Task: estimate the ML-r2SCAN meta-GGA result for AcLaHf2Mg4N8 (space group #67) (300 K).
Answer: heat-capacity-weighted anharmonic linewidth (% of frequency) 2.05